# A fitted model's guesses for materials that may not exist

## Fe3Cu5P3Pt10 (space group P-3m1)
ML-r2SCAN results
K_0: 201 GPa